Estimated by a model fitted to DFT

According to surrogate r2SCAN+rVV10, a Pmc2₁ InGaN₂(100) [wurtzite (11-20)]/Pnnm In₄Se₃(100) stack has a work of interfacial separation of 1.5 J/m².
At the surrogate r2SCAN+rVV10 level, a P6₃/mmc VP(10-10)/P6₃/mmc LiO(10-12) stack (remark: this method failed a lab check: work of separation) shows a work of interfacial separation of 2.8 J/m².
According to surrogate r2SCAN+rVV10, P6/mmm NbAu2(10-11) on I41/amd Mo2N(101) has a work of interfacial separation of 4.1 J/m².
According to surrogate r2SCAN+rVV10, Pt(001) bonded to GeO₂(110) (rutile structure) (remark: this method failed a lab check: a work of adhesion's change between two substrates) has a work of separation (WoS) of 1.1 J/m².
According to surrogate r2SCAN+rVV10, Fm-3m TbAs(100) on F-43m SiC(100) (remark: this method failed a lab check: work of separation) has a work of interfacial separation of 2.7 J/m².
At the surrogate r2SCAN+rVV10 level, a P4/nmm NdOCl(001)/Fd-3m MgAl₂O₄(100) stack shows a work of interfacial separation of 1.5 J/m².
According to surrogate r2SCAN+rVV10, Pm-3m NiAl(110) on I4122 CdAs2(100) (remark: this method failed a lab check: work of separation) has a work of interfacial separation of 1.4 J/m².
At the surrogate r2SCAN+rVV10 level, an I4/mcm CoSn₂(110)/C2/m In₂Ge₂O₇(010) stack (remark: this method failed a lab check: work of separation) shows a work of interfacial separation of 1.4 J/m².
At the surrogate r2SCAN+rVV10 level, a P6₃/mmc Be(0001)/P6₄22 TaSi₂(0001) stack shows a work of interfacial separation of 3.1 J/m².
At the surrogate r2SCAN+rVV10 level, a P6/mmm AlB₂(10-12)/P6₃/mmc Tb(0001) stack shows a work of interfacial separation of 3.7 J/m².
At the surrogate r2SCAN+rVV10 level, a Fm-3m Co₂FeSi(100)/P4₂/mnm IrO₂(101) stack shows a work of interfacial separation of 4.5 J/m².
According to surrogate r2SCAN+rVV10, a R-3m KPrO₂(0001)/Cmce Ba₂PdF₆(100) stack has a work of interfacial separation of 0.8 J/m².
At the surrogate r2SCAN+rVV10 level, Cmcm Nb2B3(010) on P-3m1 Pr2O2S(0001) (remark: this method failed a lab check: work of separation) shows a work of interfacial separation of 2.1 J/m².
At the surrogate r2SCAN+rVV10 level, Zr(0001) bonded to HfSi(111) (FeB structure) (remark: this method has passed no lab check, and failed one on pairs that react) shows a work of separation (WoS) of 3.6 J/m².
At the surrogate r2SCAN+rVV10 level, NiAl(110) bonded to SnO2-terminated BaSnO₃(001) (cubic perovskite structure) (remark: this method failed a lab check: a work of adhesion's change between two substrates) shows a work of separation (WoS) of 2.2 J/m².
According to surrogate r2SCAN+rVV10, P4/mbm Hf3Si2(100) on I4/mcm Co2B(211) has a work of interfacial separation of 4.7 J/m².